According to ML-r2SCAN, Ta2AuGeN (P21/m, #11) has a reflectance (450 nm) of 50.5 %.
According to ML-r²SCAN+rVV10, Ba2IrPd (P21212, #18) has an elastic constant (C12) of 33 GPa.
At the ML-r²SCAN+U level, Mn3ZrO8 (P63mc, #186) shows a Curie Weiss temperature of 38 K.
According to ML-r2SCAN, Mg7Fe43Ni7Ir7 (Cmmm, #65) has a cohesive energy of 4.64 eV/atom.
According to ML-r2SCAN, Zr4PtPSe2 (P2/m) has a mean interband ε2 from 800 to 2500 nm of 29.6.
According to ML-r²SCAN+U, Ba2NiPtO6 (P-3, #147) has a Young's modulus of 99 GPa.
At the ML-r2SCAN level, ordered Mg2.5Zn2.5Rh (C2/m, #12) shows an elastic constant (C12) of 62 GPa.
According to ML-r2SCAN, Rh2In (P-62m) has an elastic constant (C12) of 164 GPa.